Output of a DFT surrogate (not first-principles results)

ML-r2SCAN+rVV10 predicts that C14H15BrO in #4 has a hole effective mass of 8.5 m0.
ML-r2SCAN+rVV10 with HSE06 band edges gives the NaBr(100)/BP(110) interface a valence-band offset (film minus the substrate) of -1.40 eV.
ML-r2SCAN gives Sr2Pd3Si in #166 a formation enthalpy of -0.65 eV/atom.
ML-r2SCAN predicts that MgAu2Zn4 in #166 has an estimated E_g of 0.00 eV.
ML-r2SCAN+rVV10 with HSE06 band edges gives TiN(100)/1L-MoSi2N4 (remark: this method failed a lab check) a Schottky barrier to the conduction band of -0.09 eV.
ML-r2SCAN on a learned potential's paths predicts that diffusion of interstitial Li in LiCl·H2O in #63 (ion charge: 1, path: the easiest) has a migration energy of 0.30 eV.
ML-r2SCAN+rVV10 with HSE06 band edges gives the ZnSe2(110)/CdCN2(01-12) interface a valence-band offset (film minus the substrate) of 0.74 eV.
an ML model of a learned potential predicts that a-As29S71 (at.%) has a density ρ of 2.69 g cm⁻³.
ML-r2SCAN+U predicts that SrBaMnO4 in #62 has an electron effective mass of 4.5 m0.
ML-r2SCAN with HSE06 band edges gives VP4 on 6H-SiC(000-1) (remark: this method failed a lab check) a Schottky barrier to the conduction band of 0.92 eV.
ML-r2SCAN gives lanthanum dioxymonocyanamide in #164 a static dielectric constant ε_0 of 12.6.
ML-r2SCAN+rVV10 with HSE06 band edges predicts that a H vacancy in ThNH in #129 (remark: further charges may be stable) has a (0/+) donor level above the valence band of 2.07 eV.
ML-r2SCAN+rVV10 gives the (0001) surface of Au2Cu in #164 a surface energy σ of 1.13 J m⁻².
ML-r2SCAN predicts that the (001) surface of YAl4 in #139 has a work function of 3.91 eV.
ML-r2SCAN and r2SCAN+rVV10 gives Sb2As2Te5S in P21 a static dielectric constant ε_0 of 66.
ML-r2SCAN+rVV10 predicts that Ho4VSbO11 in #63 has a formation enthalpy of -3.29 eV/atom.
ML-HSE06 gives Sc on Zn's site in Hg2CdZnS4 in I-42m (remark: further charges may be stable) a (0/+) donor level above the valence band of 1.37 eV.
ML-r2SCAN with HSE06 band edges predicts that Sb vacancy in AgSnO(SbO4) in C2/c (remark: further charges may be stable) has a (0/+) donor level above the valence band of 0.51 eV.
ML-r2SCAN predicts that one silver and one gold atom with their lattice sites swapped in Ag2Au9In in #123 (charge: 0) has an energy required to interchange two atoms on nearby lattice sites of -0.06 eV.
ML-r2SCAN+rVV10 gives radium selenide in #62 a static dielectric constant ε_0 of 13.9.
ML-r2SCAN+rVV10 with HSE06 band edges gives Ga(010) on top of LiTaO3(10−10) a Schottky barrier to the conduction band of 1.08 eV.
ML-r2SCAN predicts that SiO2/HfO2 (amorphous, oxide dipole layer with Lu/C = 75/25) (remark: a learned potential made the glass; this method failed a lab check; the HfO2 is largely crystalline) has a threshold-voltage change (ΔV_TH) of -0.279 V.
ML-r2SCAN+rVV10 gives Al2Ga2Cu2GeSb in #187 a shear modulus of 26.6 GPa.
ML-r2SCAN gives TiPtSi2 in #42 a ρ(300 K) of 50 μΩ-cm.